# Learned estimates of DFT results for materials that may not exist (not calculations)

Compound; Space group; Case; Method; Result
NdP₃O₉·3H₂O; P6̄; hydrogen vacancy (Vac_H) diffusion, ion charge: -1, path: the easiest; ML-HSE06 on a learned potential's paths; diffusion energy barrier 0.71 eV
BaF₂(110) (fluorite type)–Cd(0001) interface; -; -; ML-r²SCAN+rVV10 with HSE06 band edges; Schottky barrier Φ_n 3.46 eV
MoOs2; C2/m; -; ML-DFT (r2SCAN); plasma frequency 6.25 eV
Cu2TiSiS4; Pmn21; (120) surface; ML-RPBE; RPBE-calculated adsorption energy E_ads for CH₃ 0.75 eV